Q: What does ML-r²SCAN+U and PBEsol+U give for TaAlO₃ (C2/c)?
A: The combined IR intensity of all vibrational modes is 4099 km/mol.

Task: estimate the ML-r²SCAN result for Sr₂Ge₃O₈ (C2/m).
Answer: combined IR intensity of all vibrational modes 8430 km/mol

Task: estimate the ML-r²SCAN result for Pb₃Te₂O₆I₂ (P321).
Answer: combined IR intensity of all vibrational modes 8617 km/mol

Task: estimate the ML-r²SCAN result for Bi3W4P3S8 (P3).
Answer: combined IR intensity of all vibrational modes 1065 km/mol

Task: estimate the ML-r²SCAN result for potassium aluminate (R3̄m).
Answer: combined IR intensity of all vibrational modes 2432 km/mol

Task: estimate the ML-r²SCAN result for Sn₂SmO₄Cl (P4/mmm).
Answer: combined IR intensity of all vibrational modes 6394 km/mol

Task: estimate the ML-r²SCAN and HSE06 result for Ag2MnGeSe4 (Pmn21).
Answer: combined IR intensity of all vibrational modes 1024 km/mol

Task: estimate the ML-r²SCAN result for Al₂Li₂SeS₃ (C2).
Answer: combined IR intensity of all vibrational modes 3506 km/mol

Task: estimate the ML-r²SCAN result for Rh₃AgMgO₂F₈ (P3̄1c).
Answer: combined IR intensity of all vibrational modes 4384 km/mol

Q: What does ML-r²SCAN give for Ba2CaTeO6 (Fm-3m)?
A: The combined IR intensity of all vibrational modes is 6878 km/mol.

Task: estimate the ML-r²SCAN+rVV10 and PBEsol+U result for SnMnK₂O₄ (P4/n).
Answer: combined IR intensity of all vibrational modes 3468 km/mol

Task: estimate the ML-r²SCAN result for TlDyC₂O₆ (Amm2).
Answer: combined IR intensity of all vibrational modes 7747 km/mol

Q: What does ML-r²SCAN give for Lu₂LiRbSeO₈ (P31c)?
A: The combined IR intensity of all vibrational modes is 5906 km/mol.

Q: What does ML-r²SCAN+rVV10 and r²SCAN give for Al₂HgTe₄ (I4̄)?
A: The combined IR intensity of all vibrational modes is 1706 km/mol.

Task: estimate the ML-r²SCAN result for Co₂Sr₆B₄O₁₅ (C2).
Answer: combined IR intensity of all vibrational modes 24360 km/mol

Q: What does ML-r²SCAN give for In₂BeS₄ (Fd3̄m)?
A: The combined IR intensity of all vibrational modes is 3662 km/mol.

Q: What does ML-r²SCAN give for Ga₂MgGeN₄ (I4̄2m)?
A: The combined IR intensity of all vibrational modes is 7130 km/mol.

Q: What does ML-PBEsol+U give for V₃AgO₈ (C2/m)?
A: The combined IR intensity of all vibrational modes is 19647 km/mol.

Task: estimate the ML-r²SCAN and PBEsol+U result for Al4AsO8 (C2/m).
Answer: combined IR intensity of all vibrational modes 11674 km/mol

Task: estimate the ML-r²SCAN result for YMgIr3O7 (Cmme).
Answer: combined IR intensity of all vibrational modes 7117 km/mol

Q: What does ML-r²SCAN give for SmKHP₃O₁₀ (P1̄)?
A: The combined IR intensity of all vibrational modes is 14696 km/mol.

Q: What does ML-r²SCAN give for ZrNd₂SrO₆ (R3)?
A: The combined IR intensity of all vibrational modes is 9677 km/mol.

Q: What does ML-r²SCAN give for LaNaP₄O₁₂ (P2₁/m)?
A: The combined IR intensity of all vibrational modes is 13006 km/mol.

Q: What does ML-r²SCAN give for BiCuO₂ (C2)?
A: The combined IR intensity of all vibrational modes is 2396 km/mol.